Machine-learning estimates, not calculations

Compound & Symmetry & Case & Theory & Result \\
\hline
wurtzite GaN & - & nearest-neighbour configuration of Ba on the Ga sublattice and interstitial F & ML-estimated HSE06 & binding energy associated with Ba_Ga(-1) + F_i(-1) → Ba_Ga–F_i(-2) 0.39 eV \\
monoclinic HfO2 & - & Si_O-Sr_Hf pair & ML-predicted HSE06 & binding energy associated with Si_O(+1) + Sr_Hf(-2) → Si_O–Sr_Hf(-1) 1.37 eV \\
beta-Ga2O3 & C2/m & first-neighbour pair formed by a single Sb atom replacing Ga and one Sc atom in place of a host Ga atom & ML-predicted HSE06 & neutral complex dissociation energy 0.09 eV \\
α-Al2O3 & - & Mg_Al-S_O complex & ML-estimated HSE06 & binding energy of the +1 complex 1.28 eV \\